Surrogate-model predictions

Within ML-estimated r2SCAN+rVV10, a film of hexagonal Tl (10-11) on hexagonal K₃Bi (0001) (remark: this method failed a lab check: work of separation) is found to have a separation work of 0.56 J/m^2.